Neural-network predictions for real and hypothetical materials

| Crystal | Space group | Case | Theory | Energy to exchange two nearby atoms [eV] |
|---|---|---|---|---|
| Mg2SeTe | R-3m | Te and Se on each other's sites, charge: 0 | ML-r²SCAN | 0.0 |
| AlScYZn | F-43m, #216 | aluminum–zinc anti-site defect pair, charge: 0 | ML-r²SCAN | 0.0 |
| yttrium monosulfide | Fm-3m, #225 | sulfur–yttrium anti-site defect pair, charge: 0 | ML-r2SCAN+rVV10 | 10.1 |
| BiCsO3Sr | P2_13, #198 | strontium–bismuth anti-site defect pair, charge: 0 | ML-r²SCAN | 1.6 |
| Pd2Te3 | P-3m1, #164 | palladium–tellurium anti-site defect pair, charge: 0 | ML-r²SCAN | 1.9 |
| Cu9O12Ti2Zr | P2/m, #10 | copper–titanium anti-site defect pair, charge: 0 | ML-r²SCAN | 1.3 |
| C14H12BrNO | P-1, #2 | bromine–carbon anti-site defect pair, charge: 0 | ML-r²SCAN | 3.2 |
| TiMn2Ru | Immm | Ti and Mn on each other's sites, charge: 0 | ML-r²SCAN | 0.2 |
| Pd3Sc | I4/mmm, #139 | scandium–palladium anti-site defect pair, charge: 0 | ML-r²SCAN | 1.6 |
| Ag2CdSiTe4 | I-4 | Cd and Si on each other's sites, charge: 0 | ML-r2SCAN+rVV10 | 1.2 |
| C14H11ErN2O11 | P-1, #2 | erbium–oxygen anti-site defect pair, charge: 0 | ML-r2SCAN+rVV10 | 7.1 |
| AlGa2BiO6 | R-3 | Al and Bi on each other's sites, charge: 0 | ML-r²SCAN | 3.0 |
| AuTi4 | Ccce, #68 | gold–titanium anti-site defect pair, charge: 0 | ML-r²SCAN | 1.0 |
| Au2LuO4 | I4_1/a, #88 | gold–lutetium anti-site defect pair, charge: 0 | ML-r²SCAN | 2.8 |
| Ti4Ta2C5 | C2/m | Ta and Ti on each other's sites, charge: 0 | ML-r²SCAN | 0.1 |
| Ca2Al3 | Cmcm | Al and Ca on each other's sites, charge: 0 | ML-r²SCAN | 2.1 |
| Bi2Mg4O9 | P-3c1, #165 | bismuth–magnesium anti-site defect pair, charge: 0 | ML-r²SCAN | 2.3 |
| Ni3Sb | Pmmn | Ni and Sb on each other's sites, charge: 0 | ML-r²SCAN | 2.1 |
| MnO8Zr3 | I-42m, #121 | manganese–zirconium anti-site defect pair, charge: 0 | ML-r²SCAN | 1.4 |
| B2Co3Sc | P6/mmm, #191 | cobalt–scandium anti-site defect pair, charge: 0 | ML-r²SCAN | 3.6 |
| CrIrPt2 | P4/mmm, #123 | platinum–chromium anti-site defect pair, charge: 0 | ML-r²SCAN | 0.9 |
| SrVO3F | P4/nmm | V and O on each other's sites, charge: 0 | ML-r²SCAN | 6.9 |
| Cu4Ga2GeTh | P4/nmm, #129 | copper–germanium anti-site defect pair, charge: 0 | ML-r²SCAN | 0.9 |
| InRh4Se8 | F-43m, #216 | rhodium–selenium anti-site defect pair, charge: 0 | ML-r²SCAN | 2.7 |